Machine-learning estimates, not calculations

Ti₆Ge₅(010) [Ibam] on a LaAlO₃(11-20) [R-3c] substrate by estimated r²SCAN+rVV10 (remark: this method failed a lab check: work of separation) → work of separation W_sep 2.38 J m⁻²
CuAlSe₂(101) [I-42d] on a CdCl₂(0001) [R-3m] substrate by estimated r²SCAN+rVV10 → work of separation W_sep 0.16 J m⁻²
TaB₂(10-11) [P6/mmm] on a Ga₄GeO₈(001) [C2/m] substrate by estimated r²SCAN+rVV10 (remark: this method failed a lab check: work of separation) → work of separation W_sep 1.64 J m⁻²
NaI(100) [Fm-3m] on a BiOF(001) [P4/nmm] substrate by estimated r²SCAN+rVV10 → work of separation W_sep 0.36 J m⁻²
P63/mmc Pm(0001) on Pnma PdSi(111) by estimated r²SCAN+rVV10 → work of separation W_sep 3.3 J m⁻²
Sr₂Si(001) [Pnma] on an YTaO₄(001) [P2/c] substrate by estimated r²SCAN+rVV10 → work of separation W_sep 0.98 J m⁻²
Ti(0001) [P6₃/mmc] on a CuAl₂(110) [I4/mcm] substrate by estimated r²SCAN+rVV10 → work of separation W_sep 3.59 J m⁻²
Pt(001)/Mo-terminated Mo₂B(001) by estimated r²SCAN+rVV10 (remark: this method has passed no lab check, and failed one on pairs that react) → work of separation W_sep 6.16 J m⁻²
Mg₂GeO₄(111) [Fd-3m] on an Al₅C₃N(0001) [P6₃/mmc] substrate by estimated r²SCAN+rVV10 → work of separation W_sep 1.81 J m⁻²
Sc(0001)/PbWO₄(001) by estimated r²SCAN+rVV10 (remark: this method failed a lab check: a work of adhesion's change between two substrates) → work of separation W_sep 2.69 J m⁻²
CuInS₂(101) [I-42d] on a BeTe(110) [F-43m] substrate by estimated r²SCAN+rVV10 → work of separation W_sep 0.55 J m⁻²
TmTl(111) [Pm-3m] on a Mo(110) [Im-3m] substrate by estimated r²SCAN+rVV10 → work of separation W_sep 2.96 J m⁻²
Sr₂Nb₅O₉(001) [P4/mmm] on a Ba₂NF(0001) [R-3m] substrate by estimated r²SCAN+rVV10 (remark: this method failed a lab check: work of separation) → work of separation W_sep 0.92 J m⁻²
ZrAl₃(001) [I4/mmm] on a NaYS₂(0001) [R-3m] substrate by estimated r²SCAN+rVV10 (remark: this method failed a lab check: work of separation) → work of separation W_sep 0.29 J m⁻²
Hf₃Ge₂(111) [P4/mbm] on a MgGeP₂(110) [I-42d] substrate by estimated r²SCAN+rVV10 (remark: this method failed a lab check: work of separation) → work of separation W_sep 2.8 J m⁻²
Be₂C(111) [Fm-3m] on a GaN(0001)B [P6₃mc] substrate by estimated r²SCAN+rVV10 → work of separation W_sep 2.67 J m⁻²
Im-3m Ta(110) on I-42d AgAlS2(101) by estimated r²SCAN+rVV10 (remark: this method failed a lab check: work of separation) → work of separation W_sep 2.39 J m⁻²
Fm-3m CaSe(100) on P63/mmc YCuO2(11-22) by estimated r²SCAN+rVV10 → work of separation W_sep 0.88 J m⁻²
I4/mmm Ba2ZrO4(001) on P4/nmm BaZrN2(001) by estimated r²SCAN+rVV10 → work of separation W_sep 1.45 J m⁻²
Ba(110) on LaPO4(010) (monazite structure) by estimated r²SCAN+rVV10 (remark: this method failed a lab check: a work of adhesion's change between two substrates) → work of separation W_sep 0.65 J m⁻²
V₈N(100) [P4₂/mnm] on a Nb₂Se₃(10-1) [P2₁/m] substrate by estimated r²SCAN+rVV10 → work of separation W_sep 2.77 J m⁻²
Cr(110)/RuO₂(100) by estimated r²SCAN+rVV10 (remark: this method has passed no lab check, and failed one on pairs that react) → work of separation W_sep 4.41 J m⁻²
PdGa(100) [P2₁3] on a TaSe₃(10-2) [P2₁/m] substrate by estimated r²SCAN+rVV10 → work of separation W_sep 0.91 J m⁻²
P21/c Co2Al9(001) on Fm-3m NaF(100) by estimated r²SCAN+rVV10 (remark: this method failed a lab check: work of separation) → work of separation W_sep 0.82 J m⁻²